Output of a DFT surrogate for possibly hypothetical materials

formula & symmetry & theory & E$_{form}$ [eV per atom] \\
\hline
Sr2Ca4ZrSiO10 & P-3m1 & ML-DFT-r2SCAN & -3.27 \\
LaGa3Si7 & R-3c & ML-DFT-r2SCAN & -0.12 \\
C$_{2}$H$_{10}$Co$_{2}$N$_{2}$O$_{7}$ & C2/c & ML-r2SCAN+U+rVV10 & -0.86 \\
SbPt6Cu & P4/mmm & ML-DFT-r2SCAN & -0.15 \\